Values estimated by a neural network for possibly hypothetical materials.

ML-r2SCAN predicts that Mg14YGe (P-6m2) has a volume-normalized absorption cross section of a small nanosphere in water (400–700 nm) of 9.6 μm²/μm³.
ML-r2SCAN predicts that Ti<sub>3</sub>Mo<sub>5</sub>Pt<sub>6</sub>Rh<sub>3</sub> (P-42m) has a volume-normalized absorption cross section of a small nanosphere in water (400–700 nm) of 8.04 μm²/μm³.
ML-r2SCAN gives Ba<sub>4</sub>CdGaPt<sub>2</sub> (P4/n) a volume-normalized absorption cross section of a small nanosphere in water (400–700 nm) of 28.6 μm²/μm³.
ML-r2SCAN gives AuTeSnSe<sub>4</sub> (Imma) a volume-normalized absorption cross section of a small nanosphere in water (400–700 nm) of 10.8 μm²/μm³.
ML-r2SCAN gives NiRh2 (Cmcm) a volume-normalized absorption cross section of a small nanosphere in water (400–700 nm) of 7.88 μm²/μm³.
ML-r2SCAN gives PdAl<sub>3</sub> (Pnma) a volume-normalized absorption cross section of a small nanosphere in water (400–700 nm) of 10.3 μm²/μm³.
ML-r2SCAN gives YNiPt2 (P4/mmm) a volume-normalized absorption cross section of a small nanosphere in water (400–700 nm) of 10.4 μm²/μm³.
ML-r2SCAN predicts that La<sub>3</sub>Cu<sub>2</sub>Si<sub>3</sub> (Cmcm) has a volume-normalized absorption cross section of a small nanosphere in water (400–700 nm) of 15.4 μm²/μm³.
ML-r2SCAN predicts that Al6Sn (P4/nbm) has a volume-normalized absorption cross section of a small nanosphere in water (400–700 nm) of 3.22 μm²/μm³.
ML-r2SCAN gives ReCd<sub>2</sub>Co (R-3m) a volume-normalized absorption cross section of a small nanosphere in water (400–700 nm) of 11.3 μm²/μm³.
ML-r2SCAN gives LaBr2In3 (P6/mmm) a volume-normalized absorption cross section of a small nanosphere in water (400–700 nm) of 25.6 μm²/μm³.
ML-r2SCAN+rVV10 gives Zn<sub>5</sub>GeS<sub>2</sub> (I4/mmm) a volume-normalized absorption cross section of a small nanosphere in water (400–700 nm) of 11.8 μm²/μm³.
ML-r2SCAN predicts that La6V3Zn2Ir4Ru3Rh2 (Cm) has a volume-normalized absorption cross section of a small nanosphere in water (400–700 nm) of 10.9 μm²/μm³.
ML-r2SCAN gives Ca<sub>2</sub>HfSi<sub>2</sub>AgRh<sub>2</sub> (Cmm2) a volume-normalized absorption cross section of a small nanosphere in water (400–700 nm) of 18.3 μm²/μm³.
ML-r2SCAN+rVV10 gives K<sub>3</sub>Pt<sub>2</sub>S<sub>4</sub> (Cmcm) a volume-normalized absorption cross section of a small nanosphere in water (400–700 nm) of 4.34 μm²/μm³.
ML-r2SCAN predicts that MgCoIr<sub>2</sub> (P4/mmm) has a volume-normalized absorption cross section of a small nanosphere in water (400–700 nm) of 12.0 μm²/μm³.
ML-r2SCAN predicts that Y<sub>2</sub>Ge<sub>3</sub>N<sub>4</sub> (I4/mmm) has a volume-normalized absorption cross section of a small nanosphere in water (400–700 nm) of 16.1 μm²/μm³.
ML-r2SCAN gives Sc<sub>2</sub>RhSi (R3m) a volume-normalized absorption cross section of a small nanosphere in water (400–700 nm) of 15.7 μm²/μm³.
ML-r2SCAN predicts that TaNi9Al2 (P4/mmm) has a volume-normalized absorption cross section of a small nanosphere in water (400–700 nm) of 12.9 μm²/μm³.
ML-r2SCAN gives RhPd<sub>2</sub>SbGe<sub>2</sub> (Pmc2<sub>1</sub>) a volume-normalized absorption cross section of a small nanosphere in water (400–700 nm) of 13.7 μm²/μm³.
ML-r2SCAN predicts that Pt<sub>2</sub>TiGe (I4/mmm) has a volume-normalized absorption cross section of a small nanosphere in water (400–700 nm) of 8.77 μm²/μm³.
ML-r2SCAN gives CaLa<sub>3</sub>Ru (Pmmm) a volume-normalized absorption cross section of a small nanosphere in water (400–700 nm) of 20.2 μm²/μm³.
ML-r2SCAN gives Mg<sub>4</sub>Pd<sub>15</sub>In (P4/mmm) a volume-normalized absorption cross section of a small nanosphere in water (400–700 nm) of 17.7 μm²/μm³.
ML-r2SCAN gives Pt<sub>3</sub>Au<sub>2</sub>Al (P4/mmm) a volume-normalized absorption cross section of a small nanosphere in water (400–700 nm) of 19.4 μm²/μm³.
ML-r2SCAN predicts that YZr<sub>2</sub>Ti<sub>2</sub> (P4/mbm) has a volume-normalized absorption cross section of a small nanosphere in water (400–700 nm) of 13.4 μm²/μm³.
ML-r2SCAN predicts that Ca8PdAu5 (I-4) has a volume-normalized absorption cross section of a small nanosphere in water (400–700 nm) of 43.0 μm²/μm³.
ML-r2SCAN predicts that Ca<sub>2</sub>Si<sub>17</sub> (R-3m) has a volume-normalized absorption cross section of a small nanosphere in water (400–700 nm) of 4.44 μm²/μm³.
ML-r2SCAN gives V<sub>5</sub>Bi<sub>4</sub> (I4/m) a volume-normalized absorption cross section of a small nanosphere in water (400–700 nm) of 10.3 μm²/μm³.
ML-r2SCAN predicts that Zn<sub>8</sub>Co<sub>6</sub>Sb<sub>3</sub>Pt<sub>7</sub> (Pmmm) has a volume-normalized absorption cross section of a small nanosphere in water (400–700 nm) of 17.1 μm²/μm³.
ML-r2SCAN predicts that Ca2CrIn (Fm-3m) has a volume-normalized absorption cross section of a small nanosphere in water (400–700 nm) of 27.0 μm²/μm³.
ML-r2SCAN predicts that CoIr2 (R-3m) has a volume-normalized absorption cross section of a small nanosphere in water (400–700 nm) of 8.66 μm²/μm³.
ML-r2SCAN gives HfCo<sub>5</sub>Ga<sub>2</sub> (Immm) a volume-normalized absorption cross section of a small nanosphere in water (400–700 nm) of 15.1 μm²/μm³.